These calculated values have been blurred a little, so none is exact

{"formula": "rhombohedral perovskite lanthanum aluminum oxide", "case": "Sr at the La position", "xc": "approximate hybrid DFT (HSE06)", "transition level above valence band (+1/0) [eV]": -0.11}
{"formula": "β-trisilicon tetranitride", "sg": "No. 176", "case": "C-Mg pair (C_Si–Mg_Si)", "xc": "approximate hybrid DFT (HSE06)", "remark": "the host may rearrange around C_Si–Mg_Si(+1)", "transition level above valence band (+1/0) [eV]": 0.76}